Surrogate-model predictions

## Pt3Sn(111) coating on Ni2B(112)
estimated r2SCAN+rVV10 results
remark: this method has passed no lab check, and failed one on pairs that react
W_sep: 3.46 J/m^2

## trigonal Co2AlSi2(0001)/orthorhombic Ru2Si(010)
estimated r2SCAN+rVV10 results
W_sep: 3.8 J/m^2

## Fm-3m LaMg3(110) on F-43m ZnS(110)
estimated r2SCAN+rVV10 results
remark: this method failed a lab check: work of separation
W_sep: 1.44 J/m^2

## orthorhombic Nb2B3(111)/tetragonal Nb5Se4(100)
estimated r2SCAN+rVV10 results
W_sep: 1.74 J/m^2

## orthorhombic PtGe2(010)/orthorhombic CaH2(011)
estimated r2SCAN+rVV10 results
remark: this method failed a lab check: work of separation
W_sep: 1.32 J/m^2

## cubic TaN(100)/orthorhombic Zr3AlN(010)
estimated r2SCAN+rVV10 results
W_sep: 3.4 J/m^2

## orthorhombic ZrGe2(010)/hexagonal Nb2AlC(0001)
estimated r2SCAN+rVV10 results
W_sep: 4.76 J/m^2

## hexagonal Re(10-10)/orthorhombic NiGe(001)
estimated r2SCAN+rVV10 results
W_sep: 3.52 J/m^2

## orthorhombic Nb3B4(101)/rhombohedral YOF(0001)
estimated r2SCAN+rVV10 results
remark: this method failed a lab check: work of separation
W_sep: 0.99 J/m^2

## tetragonal SrTiN2(001)/cubic NbRuSb(100)
estimated r2SCAN+rVV10 results
W_sep: 1.21 J/m^2

## tetragonal TiAl3(001)/rock-salt GdSb(100)
estimated r2SCAN+rVV10 results
W_sep: 2.18 J/m^2

## tetragonal CoSn2(110)/hexagonal ZrNi3(0001)
estimated r2SCAN+rVV10 results
W_sep: 3.31 J/m^2

## F-43m TiNiSn(110) on F-43m NbFeSb(110)
estimated r2SCAN+rVV10 results
W_sep: 4.58 J/m^2

## P42/mnm MgF2(100) on Fm-3m CaSe(100)
estimated r2SCAN+rVV10 results
W_sep: 0.41 J/m^2

## tetragonal Mo5Ge3(110)/cubic Nb3Al2C(110)
estimated r2SCAN+rVV10 results
W_sep: 4.15 J/m^2

## Cr(110) coating on MoSi2(101)
estimated r2SCAN+rVV10 results
remark: this method has passed no lab check, and failed one on pairs that react
W_sep: 4.1 J/m^2

## rhombohedral NaHoS2(0001)/tetragonal BaTiO3(100)
estimated r2SCAN+rVV10 results
W_sep: 0.88 J/m^2

## orthorhombic Ru2Si(010)/half-Heusler TaRuSb(110)
estimated r2SCAN+rVV10 results
remark: this method failed a lab check: work of separation
W_sep: 4.22 J/m^2

## Sb(0001) coating on NbC(001)
estimated r2SCAN+rVV10 results
remark: this method has passed no lab check, and failed one on pairs that react
W_sep: 0.71 J/m^2

## hexagonal Ru(0001)/cubic Rb3AuO(110)
estimated r2SCAN+rVV10 results
remark: this method failed a lab check: work of separation
W_sep: 0.61 J/m^2

## cubic V3Si(110)/cubic CsCl(110)
estimated r2SCAN+rVV10 results
remark: this method failed a lab check: work of separation
W_sep: 0.75 J/m^2

## Pm-3m VRh3(111) on P63/mcm Ta5N6(0001)
estimated r2SCAN+rVV10 results
W_sep: 3.33 J/m^2

## Pmmn RuB2(110) on Fm-3m Rh(100)
estimated r2SCAN+rVV10 results
W_sep: 4.95 J/m^2

## rhombohedral NiS(02-21)/cubic V3Ge(110)
estimated r2SCAN+rVV10 results
W_sep: 4.39 J/m^2

## Cmcm TaB(010) on P-3m1 SrMg2Sb2(0001)
estimated r2SCAN+rVV10 results
remark: this method failed a lab check: work of separation
W_sep: 2.21 J/m^2

## Im-3m Nb(110) on I4/mcm CuAl2(101)
estimated r2SCAN+rVV10 results
W_sep: 3.44 J/m^2

## cubic ScSe(100)/tetragonal Tb2O2Te(103)
estimated r2SCAN+rVV10 results
remark: this method failed a lab check: work of separation
W_sep: 0.92 J/m^2

## P63/mmc Ru(10-10) on Pm-3m YbHg(110)
estimated r2SCAN+rVV10 results
W_sep: 3.26 J/m^2

## rhombohedral Pt3Te4(0001)/orthorhombic Y3Ge4(001)
estimated r2SCAN+rVV10 results
W_sep: 1.12 J/m^2

## η′-Cu6Sn5(100)/tetragonal AlInP2(112) [zincblende (110)]
estimated r2SCAN+rVV10 results
remark: this method failed a lab check: work of separation
W_sep: 1.19 J/m^2

## P63/mmc La(0001) on I41/amd Sn(100)
estimated r2SCAN+rVV10 results
W_sep: 2.19 J/m^2

## fcc Ni(100)/cubic LaTe(100)
estimated r2SCAN+rVV10 results
W_sep: 2.44 J/m^2